Surrogate-model predictions for real and hypothetical materials (not first-principles results)

When Cs2YAcS4 (P2/m) is calculated with ML-r2SCAN+rVV10, the hole mass is 1.16 m0.